Surrogate-model predictions

Cu(001)–trigonal boria-structured B2O3(01−11) interface
functional: ML-estimated r2SCAN+rVV10
remark: this method failed a lab check: a work of adhesion's change between two substrates
interfacial work of separation: 0.4 J/m2

WB2(0001) [P63/mmc] on a CoGa(110) [Pm-3m] substrate
functional: ML-estimated r2SCAN+rVV10
interfacial work of separation: 4.6 J/m2

CoSn(10-10) [P6/mmm] on an YOF(0001) [R-3m] substrate
functional: ML-estimated r2SCAN+rVV10
remark: this method failed a lab check: work of separation
interfacial work of separation: 0.5 J/m2

Si2N2O(110) [Cmc21] on a Sr2B2O5(100) [P21/c] substrate
functional: ML-estimated r2SCAN+rVV10
interfacial work of separation: 1.5 J/m2

IrGe(101) [Pnma] on a PtSb(10-10) [P63/mmc] substrate
functional: ML-estimated r2SCAN+rVV10
interfacial work of separation: 1.9 J/m2

VH2(111) [Fm-3m] on a Nb3Sn(110) [Pm-3n] substrate
functional: ML-estimated r2SCAN+rVV10
interfacial work of separation: 3.6 J/m2

Hf5Al3N(10-10) [P63/mcm] on a ZrMo2O8(001) [C2/c] substrate
functional: ML-estimated r2SCAN+rVV10
remark: this method failed a lab check: work of separation
interfacial work of separation: 2.7 J/m2

Hf2Ge(112) [I4/mcm] on a ScPd3(100) [Pm-3m] substrate
functional: ML-estimated r2SCAN+rVV10
interfacial work of separation: 3.8 J/m2